Surrogate-model predictions

According to ML-predicted r2SCAN, mobile interstitial Co, q = +2 in wurtzite AlN has a migration energy of 1.6 eV.
According to ML-predicted HSE06, one Se atom in place of a host S atom with Zn substituting for Mo as its nearest neighbour in molybdenite (MoS2) (P63/mmc) has a binding energy (positive if they attract) (between neutral defects) of 0.19 eV.
According to ML-HSE06, an empty Zn lattice site directly beside a vacancy left by a missing Zn atom in ZnTe (F-43m) (remark: shallow levels aren't counted) has a ε(-2/-3) above the valence band maximum of 1.07 eV.
According to surrogate HSE06, one Cl atom in an interstitial position as a nearest neighbour of a single Pt atom replacing Ge in α-Ge (remark: shallow levels aren't counted) has a (+1/0) level measured from the valence band maximum of 0.25 eV.
According to ML-estimated HSE06, the F_O-Nb_Hf pair in monoclinic HfO2 has an energy released by the reaction F_O(+1) + Nb_Hf(+1) → F_O–Nb_Hf(+2) of -0.31 eV.
At the ML-predicted HSE06 level, the Si_Ca-Li_i complex in α-CaF2 shows a binding energy of the complex formed via Si_Ca(0) + Li_i(+1) → Si_Ca–Li_i(+1) of 0.71 eV.
According to surrogate HSE06, a B_Si substitution next to substitutional beryllium on the silicon sublattice in zircon-type HfSiO4 has an equilibrium binding energy at the valence band's top of 0.59 eV.
At the estimated r2SCAN level, Ru migration by the interstitial mechanism in BeO (P63mc) (wurtzite, charge +2) shows a rate-limiting migration barrier of 2.63 eV.
According to ML-predicted HSE06, Sr on the La sublattice immediately neighbouring As occupying one O site in hexagonal La2O3 has a binding energy (positive if they attract) (between neutral defects) of 2.37 eV.
According to ML-estimated HSE06, lithium at a silicon site next to phosphorus replacing a carbon atom in 4H-SiC (P63mc) (remark: shallow levels aren't counted) has a transition level above valence band (+1/0) of 0.35 eV.
At the estimated HSE06 level, the nearest-neighbour configuration of S at a site normally held by Se and a single Si atom replacing Se in sphalerite ZnSe shows a neutral complex dissociation energy of 0.28 eV.
At the ML-estimated HSE06 level, substitutional tantalum on the yttrium sublattice beside aluminum substituting for yttrium in cubic Y2O3 (Ia-3) (remark: shallow levels aren't counted) shows a depth of the 0/-1 level below the CBM of 0.47 eV.